Neither calculated nor measured, every value below is a machine-learned model's estimate of what the named method would find. Some random noise has been added.

For SiGe (F-43m) with In on the Si sublattice sitting right next to an extra Nb atom between lattice sites, we find the ML-predicted HSE06 binding energy (separated minus paired, all defects neutral) to be about 1.1 eV.
Question: For the defect in Si (Fd-3m) made by adding an extra Zr atom between lattice sites to a dopant-vacancy complex of composition Ge2V, what is the trap binding energy (last interstitial only, all species neutral, positive if trapped) in ML-predicted HSE06? Answer: 3.37 eV.
The ML-predicted HSE06 result for the total vacancy-dopant binding energy of a vacancy whose nearest neighbours include one Bi and three Ge in silicon (remark: all defects neutral) is 3.6 eV.
The value we adopt for the ML-predicted HSE06 total binding energy (fully separated minus clustered, neutral charge states throughout) of a vacant site bordered by one B and two Be in substitutional positions in Si is 3.5 eV.
The entry for one Hf atom in place of a host Si atom directly beside Na at an interstitial site in Si records the ML-predicted HSE06 pair binding energy (energy of the isolated neutral defects minus that of the neutral pair) as 0.84 eV.
For the Au_i defect and a single Cd atom replacing Ge in adjacent positions in the SiGe lattice, the pair dissociation energy (energy needed to split the neutral pair into isolated neutral defects) at the ML-predicted HSE06 level of theory is about 1.7 eV.
